Estimates, from a fitted model

# ML-estimated highest optical phonon frequency [cm⁻¹]; ML-estimated bulk modulus B [GPa]; ML-estimated enthalpy of formation from the elements [eV/atom]; ML-estimated θ_D [K]; ML-estimated total thermal conductivity [W/mK]
La2CCl2 490 39 -1.74 231 2.2
LiAgS2 430 39 -0.61 233 1.2
Ne0.95Nb0.05 1200 2.2 -1.48 107 3.6
K3La2V3O12 890 56 -2.87 337 2.1
SnCl 200 22 -0.78 164 4.8
Ta3Si 310 210 -0.35 283 13
monoclinic potassium magnesium phosphate (P2_1/c, No. 14) 1100 49 -2.87 452 2.0
Tb3LiC 430 51 -0.25 227 2.3
CaLiCO3F 1600 62 -2.68 474 2.5
cubic Ba2MgO6Se (Fm-3m, No. 225) 720 130 -2.45 473 4.1
I4/m Sr5Gd8Zn4O21 640 120 -3.22 384 1.7
cubic K2NaMn(OAs)6 (Fm-3m, No. 225) 710 34 -1.30 254 1.4
Ca4Tl2P4PdO16 1200 68 -2.65 369 2.0
Na5Co3F14 600 37 -2.56 352 2.4
TaGeP 390 180 -0.63 438 15
RbSc6Al4InSe17 400 37 -1.52 231 1.1